Rough figures, taken from calculations and perturbed at random.

What does approximate r2SCAN give for the ΔE_seg per defect of a Σ7(123) grain boundary in Mo with S in hole 2? about -2.75 eV.
We consider a Σ27(552) CSL boundary in molybdenum with an interstitial S atom in void 1, for which the approximate LDA (Quantum ESPRESSO, on a learned potential's structure) ΔE_seg per defect is -2.4 eV.
Next is a Σ9(221) boundary in iridium with chlorine replacing the host atom at the tightly packed site, where approximate r2SCAN puts the ΔE_seg per defect at about -2.07 eV.
Approximate r2SCAN (VASP, on a learned potential's structure, coarse mesh) predicts the ΔE_seg per defect for a Σ17(223) grain boundary in Cu with S for its roomy atom, in a 2-fold cell to be about -0.7 eV.
Applied to a Σ9(221) grain boundary in Ir with substitutional Cl at both the loose and tight sites, approximate r2SCAN gives the ΔE_seg per defect as -3.42 eV.
We report the approximate LDA (VASP, on a learned potential's structure, mesh ang: 32) ΔE_seg per defect for a Σ19(331) CSL boundary in Rh with S solute in interstitial void 1 as -1.65 eV.
Approximate r2SCAN puts the ΔE_seg per defect for the Ir Σ5(210) GB with S substituting for Ir at the expanded site at -2.35 eV.
Applied to a Σ13(320) grain boundary in Rh with S in hole 1 and P for its roomy atom and P for its tight atom, approximate r2SCAN gives the ΔE_seg per defect as -1.2 eV.
With approximate LDA (Quantum ESPRESSO, on a learned potential's structure), the ΔE_seg per defect for a Σ9(221) grain boundary in Cu with O in hole 1 and S for its tight atom is about -0.80 eV.
According to approximate r2SCAN (Ansatz, on a learned potential's structure, coarse mesh), the ΔE_seg per defect for a Ru (20-23) grain boundary with C at interstitial site 1, substitutional S at the loose site and a vacancy at the tight site equals -1.60 eV.
Our approximate r2SCAN (VASP, on a learned potential's structure, mesh ang: 32) estimate of the ΔE_seg per defect for a Σ19(116) grain boundary in Ir, second form, with its tight atom taken out is about -0.9 eV.
Going by approximate r2SCAN, the ΔE_seg per defect for a Σ13(134) copper grain boundary with sulfur replacing the host atom at the large-volume site should be about -0.62 eV.
The ΔE_seg per defect for a Σ5(310) grain boundary in Ir with Si in hole 1, according to approximate r2SCAN (Ansatz, on a learned potential's structure, coarse mesh), is -1.00 eV.
Next is a Σ3(111) grain boundary in Ir with H in hole 1 and C for its tight atom, where approximate r2SCAN (Ansatz, relaxing) puts the ΔE_seg per defect at -0.8 eV.
Evaluating the ΔE_seg per defect for a Σ11(113) grain boundary in cobalt with phosphorus replacing the host atom at the most spacious site with approximate r2SCAN gives 0.01 eV.
